Estimates, from a fitted model

Columns: ML-estimated melting temperature [K]; ML-estimated hardness H [gigapascals]; ML-estimated thermal conductivity [W/(m K)]
WAuB | 1891 11.1 23.9
Ba₂In | 965 1.01 0.72
AlSi | 956 5.4 23.2
Pd₂₅Si₉ | 1495 5.1 15.0
Tl₂HgSiSe₄ | 882 0.93 0.329
PI₃O | 429 1.18 0.80
Sb2V3S2 | 1431 3.83 3.25
Na₃Te₃Sb | 797 0.92 0.61
FeCdSiO₄ | 1545 6.6 2.72
Rb₂GeI₆ | 662 0.72 0.447
KBaCl3 | 1024 0.306 1.24
As₂In₂MoSb₂ | 995 3.45 2.56
VCl₅ | 319 0.98 1.28
CsCo₂HgF₇ | 1062 2.12 1.22
YbS₀.₅₀₃₅Se₀.₅₀₃₅O₀.₀₁₅ | 2103 2.99 2.38
AgNa₂SbO₄ | 1184 2.83 2.60
Ga₂AgAsSe₂ | 1173 2.89 1.28
SmK₃Na₃Co₃Br₁₅ | 756 0.82 0.66
SrAl₂Ge₂O₈ | 1833 6.4 2.69
Sn₃V₅ | 1624 4.48 5.7
Y₂Se₃ | 1883 2.75 2.59
Ba₀.₅₅Sr₀.₄₅F₂ | 1547 1.33 3.50
ZrCoSi | 2043 11.9 8.1
EuO₂ | 2088 7.4 5.4
MgYb | 958 0.71 32.1